Values estimated by a neural network for real and hypothetical materials (not simulated directly)

crystal	symmetry	system	method	result
Lu5Tl4B8(10-14) surface	R-3m	-	ML-RPBE	E_ad of H using RPBE -0.55 eV
MnNi4Zn3(001) surface	P4/mmm	-	an ML model of the study of adsorption in HSE06 (starting from r²SCAN+rVV10's structures)	CO adsorption energy (HSE06) -1.77 eV
SbNbSe(100) surface	P2_13	-	ML-RPBE	E_ad of H using RPBE 0.14 eV
Ru2MnAl(110) surface	Fm-3m	-	an ML model of the study of adsorption in HSE06 (starting from r²SCAN+rVV10's structures)	ΔE_O* (HSE06) -0.71 eV
Ta3Ti5Cu4Si4Ir2(100) surface	P-4	-	an ML model of the study of adsorption in HSE06 (starting from r²SCAN's structures)	ΔE_O* (HSE06) -2.63 eV
Sc12Co6Cu(310) surface	Im-3	-	ML-RPBE	*CH3 adsorption energy ΔE from RPBE -0.04 eV
Ca2ZnP2(130) surface	Cmc2_1	-	an ML model of the study of adsorption in HSE06 (starting from r²SCAN+rVV10's structures)	HCOO adsorption energy (HSE06) -1.84 eV
Co3InB(211) surface	Pm-3m	-	ML-RPBE	*H2O adsorption energy ΔE from RPBE -0.40 eV
In2AsN(100) surface	P2_1	-	an ML model of the study of adsorption in HSE06+D4 (starting from r²SCAN's structures)	adsorption energy E_ads of CO calculated using HSE06 with the D4 dispersion correction -0.76 eV
Er2PtAu	Pmc21	(100) surface	ML-RPBE	E_ad of H using RPBE -0.45 eV
V3Cu4As4(100) surface	Pm	-	an ML model of the study of adsorption in HSE06 (starting from r²SCAN+rVV10's structures)	ΔE_H* (HSE06) -0.23 eV
TaRh3Zn2(01-11) surface	P-3m1	-	ML-RPBE	E_ad of H using RPBE -0.45 eV
MgPb2(110) surface	I4/mcm	-	ML-DFT-r2SCAN	r2SCAN-calculated hydrogen adsorption energy ΔE_H 0.13 eV
RuSn2(20-1) surface	C2/m	-	ML-RPBE	E_ad of O using RPBE 0.63 eV
NbCoIrGa(001) surface	I-4m2	-	ML-DFT-r2SCAN	r2SCAN-calculated hydrogen adsorption energy ΔE_H -0.53 eV
ZnTiTa2O8(110) surface	P2	-	an ML model of the study of adsorption in HSE06+D4 (starting from r²SCAN's structures)	adsorption energy E_ads of CO calculated using HSE06 with the D4 dispersion correction -0.63 eV